Machine-learning estimates, not calculations

HfO2(100) (Pca2_1)/KCl(100) (Fm-3m) stack | ML-r2SCAN+rVV10 | work of separation: 0.45 J/m²
GeO2(10-10) (P3_121)/NaBiO3(0001) (R-3) stack | ML-r2SCAN+rVV10 | work of separation: 0.71 J/m²